A fitted model's guesses for known or invented materials:

We ran ML-r2SCAN on K3LaSc2F12 (P-1) and found that its high-frequency dielectric constant is 2.2.
When Rb4ZnSi2O7 (P-1) is calculated with ML-r2SCAN, the r2SCAN high-frequency relative permittivity is 2.6.
When Mg3BeAl8O16 (P2/m) is calculated with ML-r2SCAN, the r2SCAN high-frequency relative permittivity is 3.0.
When NiTiMg2LiPO7 (Cmcm, #63) is calculated with ML-HSE06, the high-frequency dielectric constant is 3.7.
When Rb2Cs2SiGe4O12 (I4/mmm, #139) is calculated with ML-HSE06, the high-frequency dielectric constant is 2.6.
We ran ML-r2SCAN on WGaLaO6 (P-31c, #163) and found that its high-frequency dielectric constant is 4.5.
We ran ML-HSE06 on W2Sc2NaFr3O11 (Pban, #50) and found that its high-frequency dielectric constant is 3.8.
We ran ML-r2SCANh on CGe3O8 (Immm, #71) and found that its high-frequency dielectric constant is 3.7.
When WTiO4 (Cmmm, #65) is calculated with ML-HSE06, the high-frequency dielectric constant is 7.8.
When Au2SrGeS4 (I222, #23) is calculated with ML-HSE06, the high-frequency dielectric constant is 6.0.
When BaTi5Po11 (Pbam) is calculated with ML-HSE06, on the structure from r2SCANh, the electronic contribution to the relative permittivity at the HSE06 level is 20.
When Sr2SmSbO6 (P-1) is calculated with ML-r2SCAN, the high-frequency dielectric constant is 3.8.
We ran ML-r2SCAN on Bi8Ni2As2Se6S5 (P-1, #2) and found that its r2SCAN high-frequency relative permittivity is 17.
When La7B7N10O6 (P-1, #2) is calculated with ML-HSE06, on the structure from r2SCAN+U, the high-frequency dielectric constant is 4.6.
When AgTeF5 (Pnma, #62) is calculated with ML-HSE06, the high-frequency dielectric constant is 2.5.
When K2B4N5H (P21/c) is calculated with ML-HSE06, the high-frequency dielectric constant is 3.1.
We ran ML-r2SCAN on TbTiTaN4 (P21/c) and found that its high-frequency dielectric constant is 12.
We ran ML-HSE06 on AgSmSe2 (P-42_1m, #113) and found that its high-frequency dielectric constant is 7.5.
We ran ML-r2SCAN on lutetium oxyfluoride (LuOF) (Amm2, #38) and found that its r2SCAN high-frequency relative permittivity is 3.2.
We ran ML-HSE06, on the structure from r2SCAN+U on cerium disilicate (Ce2Si2O7) (P-1, #2) and found that its high-frequency dielectric constant is 3.3.
We ran ML-r2SCAN on Sn2AlRbF12 (R-3, #148) and found that its r2SCAN high-frequency relative permittivity is 2.0.
We ran ML-r2SCAN and r2SCAN+rVV10 on niobium oxide diiodide (NbOI2) (C2, #5) and found that its high-frequency dielectric constant is 6.8.
When BaCaSe2 (R-3m) is calculated with ML-HSE06, the high-frequency dielectric constant is 4.9.
We ran ML-HSE06 on HfSr5Si6N12 (C2, #5) and found that its high-frequency dielectric constant is 4.8.
When SnN2 (P21/c) is calculated with ML-r2SCAN, the r2SCAN high-frequency relative permittivity is 9.
We ran ML-r2SCAN on AlCs3P2 (Cm, #8) and found that its r2SCAN high-frequency relative permittivity is 5.5.
When Tl4PuKI2F14 (C2/m, #12) is calculated with ML-HSE06, the high-frequency dielectric constant is 3.2.
We ran ML-r2SCAN and r2SCAN+rVV10 on AlAg5S4 (P-42_1m, #113) and found that its high-frequency dielectric constant is 7.2.
We ran ML-r2SCAN+U and HSE06 on Cr2FeBi3O12 (C2/c, #15) and found that its high-frequency dielectric constant is 5.5.
We ran ML-HSE06 on NaYbPF9 (I41/a) and found that its high-frequency dielectric constant is 2.0.
When EuLi2GeS4 (I-42m, #121) is calculated with ML-r2SCAN, the r2SCAN high-frequency relative permittivity is 5.4.
We ran ML-r2SCAN on tellurium trioxide (TeO3) (Fd-3m, #227) and found that its r2SCAN high-frequency relative permittivity is 3.9.